These calculated values have been blurred a little, so none is exact

Formula	System	Theory	Remark	Transition level above valence band (-3/-4) [eV]
m-HfO2	nitrogen–tantalum defect pair (N(i)–Ta(Hf))	approximate HSE06	Ta_Hf–N_i can rearrange into a lower defect	5.7